Estimated by a model fitted to DFT

| Formula | Space group | Case | Method | Remark | Result |
|---|---|---|---|---|---|
| C | Fd-3m | Be-on-C substitution next to a single Be atom replacing C | ML-HSE06 | shallow levels aren't counted | +1/0 thermodynamic level (from VBM) 0.2 eV |
| wurtzite GaN | - | Ag on Ga's site next to Se on N's site | ML-estimated HSE06 | shallow levels aren't counted | +1/0 thermodynamic level (from VBM) 0.46 eV |
| monoclinic HfO2 | - | Cr interstitial next to an extra, interstitial H atom | ML-HSE06 | shallow levels aren't counted | location of ε(+5/+4) above the valence band edge 0.9 eV |
| θ-Al2O3 | C2/m | F on O's site next to P on Al's site | ML-HSE06 | shallow levels aren't counted | +3/+1 thermodynamic level (from VBM) 3.32 eV |
| wurtzite AlN | P63mc | Li_Al-N_i pair | estimated HSE06 | shallow levels aren't counted | +1/0 level relative to the VBM 1.43 eV |
| 4H-SiC | - | F_C substitutional defect in the first coordination shell of B substituting for Si | estimated HSE06 | shallow levels aren't counted | (+1/0) level measured from the valence band maximum 1.9 eV |
| HfZrO4 | Pc | Cu_Hf-W_Hf pair, an ordered alloy | estimated HSE06 | shallow levels aren't counted | +1/0 thermodynamic level (from VBM) 1.37 eV |
| rutile GeO2 | P42/mnm | C_O-Ni_Ge complex | ML-HSE06 | shallow levels aren't counted | ε(0/-2) referenced to the valence band edge 3.07 eV |